Compound & Symmetry & Method & Mean electron mass [electron masses] \\
\hline
monoclinic Ba$_{2}$CrPaSe$_{6}$ & P2$_{1}$/c, No. 14 & ML-DFT (r2SCAN) & 6.9 \\
KTlSiTe3 & C2/m & ML-r²SCAN+rVV10, without spin-orbit coupling, over all directions & 0.64 \\
triclinic Cs$_{2}$S$_{2}$Se$_{6}$Sn$_{2}$Zn$_{3}$ & P$\bar{1}$, No. 2 & ML-r²SCAN+rVV10 & 0.33 \\
orthorhombic DyTe(CN)$_{6}$·4H$_{2}$O & Cmcm, No. 63 & ML-r²SCAN+rVV10 & 3.0 \\
monoclinic Ba$_{2}$O$_{6}$Rb$_{3}$U & C2/m, No. 12 & ML-r²SCAN+U & 1.72 \\
triclinic CuEuH$_{4}$K & P$\bar{1}$, No. 2 & ML-DFT (r2SCAN) & 0.83 \\
ZnZrNi2Sb2 & I-42d & ML-DFT (r2SCAN) & 0.79 \\
triclinic C$_{12}$H$_{8}$Cl$_{5}$NO & P$\bar{1}$, No. 2 & ML-r²SCAN+rVV10 & 6.4 \\
rhombohedral Li$_{3}$MnN$_{3}$Sr & R$\bar{3}$, No. 148 & ML-DFT (r2SCAN) & 3.3 \\
orthorhombic CdCsDySe$_{3}$ & Cmcm, No. 63 & ML-r²SCAN+rVV10 & 0.55 \\
cubic IrKO$_{6}$SrW & F$\bar{4}$3m, No. 216 & ML-r²SCAN+U & 0.73 \\
monoclinic Cu$_{2}$PuRa$_{2}$Se$_{5}$ & C2/m, No. 12 & ML-r²SCAN+rVV10 & 10.6 \\
orthorhombic Al$_{2}$EuO$_{6}$Rb$_{3}$ & P2$_{1}$2$_{1}$2$_{1}$, No. 19 & ML-DFT (r2SCAN) & 19.6 \\
Li2V6BiSbO19 & C2/m & ML-HSE06 with spin-orbit coupling where it matters & 3.2 \\
monoclinic As$_{2}$K$_{2}$Li$_{2}$O$_{6}$ & C2/m, No. 12 & ML-DFT (r2SCAN) & 1.15 \\
monoclinic Cs$_{3}$O$_{6}$SbSr$_{2}$ & C2/m, No. 12 & ML-DFT (r2SCAN) & 0.43 \\